Machine-learning estimates, not calculations

P4/mmm CoPt(101) on an I4/mmm In(001) substrate was studied in ML-predicted r²SCAN+rVV10, where its interfacial work of separation equals 2.45 J/m^2.
P-62m Pt2Ge(10-11) on Pnma NiSi(001) was studied in ML-predicted r²SCAN+rVV10, where its interfacial work of separation equals 3.06 J/m^2.
Within ML-predicted r²SCAN+rVV10, P6$_3$/mmc Cr$_2$AlC(0001) on a C2/m CoGe(110) substrate is found to have an interfacial work of separation of 4.43 J/m^2.
Within ML-predicted r²SCAN+rVV10, P-4m2 AlGaAs$_2$(100) [zincblende (110)] on a Pnma MoO$_3$(100) substrate is found to have an interfacial work of separation of 1.23 J/m^2.
Fm-3m Au(111) on a P-31m CaSb$_2$O$_6$(11-20) substrate was studied in ML-predicted r²SCAN+rVV10 (remark: this method failed a lab check: work of separation), where its interfacial work of separation equals 1.12 J/m^2.
Within ML-predicted r²SCAN+rVV10, Im-3m Cr(111) on a P4$_2$/nmc ZrO$_2$(100) substrate (remark: this method failed a lab check: work of separation) is found to have an interfacial work of separation of 2.23 J/m^2.
I4/mmm TiAl$_3$(112) on a Cmcm Y$_3$Ge$_4$(001) substrate was studied in ML-predicted r²SCAN+rVV10, where its interfacial work of separation equals 2.1 J/m^2.
Within ML-predicted r²SCAN+rVV10, P6$_3$/mmc Hf$_2$S(0001) on a Pm-3m LaZn(111) substrate is found to have an interfacial work of separation of 2.65 J/m^2.
Within ML-predicted r²SCAN+rVV10, the Pd(111)–TiB(101) (FeB type) interface (remark: this method has passed no lab check, and failed one on pairs that react) is found to have an interfacial work of separation of 4.09 J/m^2.
Within ML-predicted r²SCAN+rVV10, Fd-3m NdMg$_2$(111) on a P6$_3$/mmc Hf$_2$S(0001) substrate is found to have an interfacial work of separation of 2.64 J/m^2.
P42/mnm MgF2(100) on P4/nmm PrOCl(001) was studied in ML-predicted r²SCAN+rVV10, where its interfacial work of separation equals 0.32 J/m^2.
Pm-3m HfIr3(110) on Cmcm TiSi2(021) was studied in ML-predicted r²SCAN+rVV10, where its interfacial work of separation equals 5.5 J/m^2.
I4/m Ti$_4$O$_5$(001) on a F-43m InSb(100) substrate was studied in ML-predicted r²SCAN+rVV10 (remark: this method failed a lab check: work of separation), where its interfacial work of separation equals 1.04 J/m^2.
Within ML-predicted r²SCAN+rVV10, R-3m YOF(0001) on a Fm-3m Xe(111) substrate is found to have an interfacial work of separation of 0.17 J/m^2.
Within ML-predicted r²SCAN+rVV10, Cmc21 HfGeTe4(010) on Fm-3m Na2S(110) is found to have an interfacial work of separation of 0.24 J/m^2.
Pmmn Cu$_3$Al(001) on an Immm CsO(011) substrate was studied in ML-predicted r²SCAN+rVV10 (remark: this method failed a lab check: work of separation), where its interfacial work of separation equals 0.48 J/m^2.
Fm-3m Pt(111) on a Pm-3m CsPbF$_3$(110) substrate was studied in ML-predicted r²SCAN+rVV10 (remark: this method failed a lab check: work of separation), where its interfacial work of separation equals 0.76 J/m^2.
Within ML-predicted r²SCAN+rVV10, R-3m RbTbSe$_2$(10-14) on a R-3c NaNO$_3$(10-11) substrate is found to have an interfacial work of separation of 0.43 J/m^2.
Within ML-predicted r²SCAN+rVV10, Pnma TiB(001) on a F-43m ScNiBi(110) substrate (remark: this method failed a lab check: work of separation) is found to have an interfacial work of separation of 3.21 J/m^2.
I4/mcm Zr$_2$Ni(110) on a P6$_3$/mmc Mg(10-10) substrate was studied in ML-predicted r²SCAN+rVV10, where its interfacial work of separation equals 2.31 J/m^2.
P4/mmm CoPt(001) on a F-43m NiMnSb(100) substrate was studied in ML-predicted r²SCAN+rVV10, where its interfacial work of separation equals 3.96 J/m^2.
Pm-3m Sr$_3$SnO(100) on a Pnnm InS(100) substrate was studied in ML-predicted r²SCAN+rVV10 (remark: this method failed a lab check: work of separation), where its interfacial work of separation equals 1.51 J/m^2.
Fd-3m LaRh$_2$(111) on a Fd-3m Pd$_{13}$Te$_3$(111) substrate was studied in ML-predicted r²SCAN+rVV10, where its interfacial work of separation equals 3.67 J/m^2.
I4/mmm Rb$_2$HgO$_2$(101) on an I4/mmm La$_2$O$_2$Te(102) substrate was studied in ML-predicted r²SCAN+rVV10, where its interfacial work of separation equals 0.8 J/m^2.